Estimated by a model fitted to DFT

SiC (space group P63mc), -1 state of Ti on the C site paired with a C vacancy, 4H by ML-estimated r2SCAN → rate-limiting migration barrier 4.59 eV
HfO2, interstitial C atom [+2], monoclinic by surrogate r2SCAN → rate-limiting migration barrier 1.46 eV
monoclinic ZrO2, nearest-neighbour pair of substitutional I on the O site and the In-on-Zr substitution by estimated HSE06 → fixed-charge binding energy for I_O(+3) + In_Zr(-1) → I_O–In_Zr(+2) 1.35 eV
wurtzite AlN, Sc on Al's site next to interstitial O by surrogate HSE06 (remark: shallow levels aren't counted) → thermodynamic 0/-2 level above the valence band 2.99 eV
c-Si, one Ge atom in place of a host Si atom with one Cl atom in an interstitial position as its nearest neighbour by estimated HSE06 → stabilization energy of the pair in Ge_Si(0) + Cl_i(0) → Ge_Si–Cl_i(0) -0.05 eV
wurtzite GaN, tellurium substituting for nitrogen paired with interstitial hydrogen by ML-estimated HSE06 → binding energy, neutral complex from neutral partners 1.75 eV
α-Al2O3, Ta on Al's site next to interstitial Li by ML-estimated HSE06 (remark: shallow levels aren't counted) → transition level for +3/+2 relative to the VBM 4.23 eV
α-quartz SiO2, Sc replacing a Si atom paired with an extra, interstitial Li atom by ML-predicted HSE06 → pair binding energy for a Fermi level at the valence band's top 0.27 eV